Formula; Functional; Electron barrier height [eV]
Sr(111) on AlF3(10−10) (rhombohedral trifluoride structure); ML-r2SCAN+rVV10 with HSE06 band edges; 2.21
Pt(111) on top of ZrSiO4(100); ML-r2SCAN+rVV10 with HSE06 band edges; 2.81